Approximate values from a learned model for real and hypothetical materials (not simulated directly)

## Cu₄LuSb (F4̄3m, cubic)
ML-DFT-r2SCAN results
elastic modulus c11: 160 GPa

## Cd₃Te₄Zn (P4̄3m, cubic)
ML-DD-r²SCANH with spin-orbit coupling results
offset of the lowest direct gap above the band gap computed with DD-r²SCANH: 0.00 eV

## Ti₈C₅(011̄2)/cubic zinc oxide (100) stack, fit 2
ML-r²SCAN+rVV10 with HSE06 band edges results
remark: this method failed a lab check
p-type Schottky barrier: 2.8 eV

## Ru₅Sc₄Zr (P4/mmm, tetragonal)
ML-DFT-r2SCAN results
lowest plasma frequency ωp: 6.0 eV